Surrogate-model predictions for possibly hypothetical materials.

With ML-r²SCAN, we obtain for amorphous Si67Li25Y8 oxide (remark: a learned potential made the glass) a dielectric constant κ (static) of 5.92.
With ML-r²SCAN, we obtain for SiBOxNy glass (Si:B = 83:17, O:N = 39:61) (remark: a learned potential made the glass) a dielectric constant κ (static) of 6.32.
Calculations on amorphous 52P<sub>2</sub>O<sub>5</sub>–42.5SrO–5.5Ga<sub>2</sub>O<sub>3</sub> (mol%) with ML-r²SCAN (remark: a learned potential made the glass) yield a dielectric constant κ (static) of 6.81.
With ML-r²SCAN, we obtain for amorphous 41Ga<sub>2</sub>O<sub>3</sub>–35Y<sub>2</sub>O<sub>3</sub>–24Al<sub>2</sub>O<sub>3</sub> (mol%) (remark: a learned potential made the glass) a dielectric constant κ (static) of 13.2.